Machine-learning estimates, not calculations

formula; space group; system; functional; remark; result
alpha-Al2O3; R-3c; 1NN complex of a single Al vacancy with the Cr_i defect; estimated HSE06; -; binding energy for v_Al(-3) + Cr_i(+1) → v_Al–Cr_i(-2) 2.61 eV
bulk 2H-WSe2; -; P on W's site next to Zr on W's site; ML-predicted HSE06; -; binding energy in the neutral charge state 0.83 eV
diamond; -; C at an interstitial site and an extra Ni atom between lattice sites side by side; ML-estimated HSE06; shallow levels aren't counted; transition level above valence band (0/-1) 3.75 eV
zinc-blende CdTe; -; substitutional P on the Te site adjacent to one Be atom in an interstitial position; ML-HSE06; -; pair binding energy (P_Te(-1) + Be_i(+2) → P_Te–Be_i(+1)) 1.21 eV
beta-Ga2O3; C2/m; Ca at a site normally held by Ga and the Mn_Ga substitutional defect on neighbouring sites; ML-predicted HSE06; shallow levels aren't counted; -1/-2 thermodynamic level (from VBM) 3.37 eV
TaN; P-6m2; Cr_N-V_N pair, WC-type; ML-predicted r2SCAN; -; migration barrier 4.84 eV
alpha-quartz SiO2; P3221; interstitial Na beside the O vacancy; estimated HSE06; shallow levels aren't counted; location of ε(+1/0) above the valence band edge 6.03 eV
Rh; Fm-3m; vacancy-mediated zirconium diffusion, fcc, on Rh's site, paired with a vacancy of Rh; surrogate r2SCAN; -; diffusion barrier 1.88 eV
InGaZnO4; P2/m; Ge on In's site next to interstitial Co, an ordered alloy; surrogate HSE06; -; energy released by the reaction Ge_In(+1) + Co_i(+2) → Ge_In–Co_i(+3) -0.62 eV
monoclinic ZrO2; -; complex of B at a Zr site and a vacant Zr site; ML-predicted HSE06; shallow levels aren't counted; transition level above valence band (-3/-5) 2.27 eV
tetragonal SrTiO3; -; Y occupying one Ti site and one N atom in place of a host O atom on neighbouring sites; ML-HSE06; shallow levels aren't counted; thermodynamic charge transition level (+1/-2) from the valence band 1.7 eV
bulk hexagonal BN; -; 1NN complex of the Ca_B substitutional defect with the Fe-on-B substitution; ML-predicted HSE06; -; binding energy (positive if they attract) (between neutral defects) 1.14 eV
wurtzite AlN; P63mc; Cd_Al-V_N pair; ML-predicted HSE06; -; binding energy for Cd_Al(-1) + v_N(0) → Cd_Al–v_N(-1) 1.4 eV
HfZrO4; Pc; P_Hf-Ta_Hf complex, an ordered alloy; ML-predicted HSE06; -; fixed-charge binding energy for P_Hf(-1) + Ta_Hf(-1) → P_Hf–Ta_Hf(-2) 0.5 eV
wurtzite GaN; P63mc; Ge on Ga's site next to interstitial Be; ML-HSE06; -; binding energy of the neutral pair 0 eV
zinc-blende GaP; -; In_Ga-V_P complex; ML-predicted HSE06; -; binding energy of the -1 complex 0.63 eV
zinc-blende BAs; -; single O interstitial adjacent to substitutional As on the B site; ML-predicted HSE06; -; binding energy (positive if they attract) (As_B(0) + O_i(0) → As_B–O_i(0)) 0.34 eV
HfO2; Pca21; Ru interstitial in charge state +2, polar orthorhombic; ML-r2SCAN; -; energy barrier for diffusion (excluding formation) 2.98 eV
hexagonal La2O3; -; N at a site normally held by O and Cl substituting for O on neighbouring sites; ML-HSE06; shallow levels aren't counted; thermodynamic +2/+1 level above the valence band 2.01 eV
β-Si3N4; -; K-on-Si substitution next to the Mn-on-Si substitution; estimated HSE06; shallow levels aren't counted; energy of the -3/-4 transition above the valence band top 4.03 eV
quartz-type GeO2; -; complex of a Hf_Ge substitution and tellurium substituting for oxygen; estimated HSE06; shallow levels aren't counted; +3/+2 charge-state transition energy above the VBM 0.67 eV
SiGe, ordered as zinc blende (the real alloy is random); -; Na on Ge's site next to interstitial O; estimated HSE06; -; complex binding energy, Na_Ge(+1) + O_i(0) → Na_Ge–O_i(+1) 1.29 eV
bulk 2H-WS2; -; V_S-O_i complex; ML-predicted HSE06; -; E_B (neutral) 1.51 eV
Sc2O3; -; Ca in interstitial configuration with charge +2, bixbyite; ML-estimated r2SCAN; -; migration barrier 1.85 eV